Crystal	Symmetry	Functional	Modulus of elasticity in tension [GPa]
Ga$_4$ZnON$_4$	#36	ML-DFT (r2SCAN)	234
Rh$_3$BP	#2	ML-DFT (r2SCAN)	176
Ni$_6$Y$_6$P$_{16}$S	#217	ML-DFT (r2SCAN)	162
Cu2MgSnTe2S2	P1	ML-r2SCAN+rVV10	60
Sr$_6$Si$_3$GeO$_{14}$	#6	ML-r2SCAN+rVV10	116
AgZrSb$_2$	#129	ML-DFT (PBEsol)	94
Ag2CdSiTeSe3	Cm	ML-r2SCAN+rVV10	38
MoSrNi$_2$O$_6$	#14	ML-DFT (r2SCAN)	147
CuIr$_3$Ca$_2$Si$_2$	#157	ML-DFT (r2SCAN)	126
Cd$_6$Zn$_6$SO$_{11}$F$_8$	#1	ML-DFT (r2SCAN)	71
La4MnNbS7	Cmcm	ML-r2SCAN+rVV10	88
MgRhScDy	#21	ML-DFT (PBEsol)	68